Estimates for ideal, clean interfaces

Nb(110) on LaCuO₂(11-20)
functional: ML-r2SCAN+rVV10
remark: this method failed a lab check: work of separation
work of separation: 1.56 J/m²

P-3m1 Nd2O3(0001) on Fd-3m Si(111)
functional: ML-r2SCAN+rVV10
work of separation: 1.45 J/m²

Ti-terminated Ti₅Si₃(0001)–TiN(001) interface
functional: ML-r2SCAN+rVV10
remark: this method has passed no lab check, and failed one on pairs that react
work of separation: 2.24 J/m²

Ti₂C(111) on Pt₂B(10-10)
functional: ML-r2SCAN+rVV10
work of separation: 5.71 J/m²

VB(010) on Co₂Si(001)
functional: ML-r2SCAN+rVV10
work of separation: 4.98 J/m²

CuMnAs(100) on YGa₂(10-11)
functional: ML-r2SCAN+rVV10
work of separation: 1.96 J/m²

TiSi(110)–Be(0001) interface
functional: ML-r2SCAN+rVV10
remark: this method has passed no lab check, and failed one on pairs that react
work of separation: 2.46 J/m²

Na₂S(111) on PrBr₃(10-10)
functional: ML-r2SCAN+rVV10
work of separation: 0.24 J/m²

Mo(111) on TlF₃(101)
functional: ML-r2SCAN+rVV10
remark: this method failed a lab check: work of separation
work of separation: 4.63 J/m²

Fd-3m LaMg2(111) on Fm-3m Th(111)
functional: ML-r2SCAN+rVV10
work of separation: 2.01 J/m²

Cmcm ZrGe2(021) on Fm-3m NbC(100)
functional: ML-r2SCAN+rVV10
work of separation: 1.46 J/m²

SrZnF₄(101) on orthorhombic BaTiO₃(100)
functional: ML-r2SCAN+rVV10
work of separation: 1.4 J/m²

Pnma BaI2(001) on Cmcm CaPtO3(001)
functional: ML-r2SCAN+rVV10
work of separation: 0.79 J/m²

P21/c Pd7Se2(001) on I4/mcm Ir3Si(110)
functional: ML-r2SCAN+rVV10
work of separation: 3.62 J/m²

InGaAs₂(100) [zincblende (110)] on LiH(100)
functional: ML-r2SCAN+rVV10
work of separation: 0.35 J/m²

YIr₂(111) on Mo(110)
functional: ML-r2SCAN+rVV10
work of separation: 4.15 J/m²

Ti₅Si₃(10-10) on RbO(011)
functional: ML-r2SCAN+rVV10
remark: this method failed a lab check: work of separation
work of separation: 0.54 J/m²

Mo₂B(001) on Bi₂SiO₅(110)
functional: ML-r2SCAN+rVV10
remark: this method failed a lab check: work of separation
work of separation: 2.31 J/m²

R-3c LaCuO3(10-14) on Fd-3m HfMo2(100)
functional: ML-r2SCAN+rVV10
work of separation: 5.01 J/m²

Im-3m Cr(100) on I-4 InPS4(100)
functional: ML-r2SCAN+rVV10
remark: this method failed a lab check: work of separation
work of separation: 2.16 J/m²

Fm-3m Co(111) on F-43m TiPtGe(110)
functional: ML-r2SCAN+rVV10
remark: this method failed a lab check: work of separation
work of separation: 4.02 J/m²

LaRhO₃(001) on Ag₂SO₄(011)
functional: ML-r2SCAN+rVV10
work of separation: 1.46 J/m²

Cu₂ZnGeS₄(001) on hexagonal GaN(10-10)
functional: ML-r2SCAN+rVV10
work of separation: 0.89 J/m²

Pb(111) on CaF2(111) (fluorite structure)
functional: ML-r2SCAN+rVV10
remark: this method failed a lab check: a work of adhesion's change between two substrates
work of separation: 0.27 J/m²